Estimates, from a fitted model

# ML-estimated volume per atom [Å³ per atom]; ML-estimated thermal conductivity [W/(m K)]
CaCu$_2$Si$_2$H$_2$O$_8$ (Aea2, #41) 10.7 3.1
BaScCuF$_7$ (C2/c, #15) 13.4 1.4
RbErF$_4$ 16.9 2.2
Ba$_2$PdS$_2$Cl$_2$ 27 1.3
BeH$_4$S$_2$Br$_2$ 18.5 1.5
SnPd$_2$P$_2$ 16.7 20
B$_8$H$_{24}$Cl$_6$N$_2$Re 11.4 1.7
Cu4Pd0.96Ir0.04 (P42/m) 12.4 150